Machine-learning estimates for materials that may not exist (not calculations)

(NH4)2PO3F in Pna21 | ML-r²SCAN+rVV10 | formation enthalpy: -1.16 eV/atom
MgAl2O4 in Cmcm, Li on Mg's site | ML-DD-RSH-CAM (remark: further charges may be stable) | (−/0) charge transition level above the VBM: 2.19 eV
Li2RhSn2 in I41/amd, (110) surface | ML-DFT (r2SCAN) | E_vac − EF: 3.59 eV
crystalline Ir3Ru gate electrode on a-ZrO2 | ML-DFT (r2SCAN) (remark: a learned potential made the glass; this method failed a lab check) | effective workfunction Φ_eff: 4.91 eV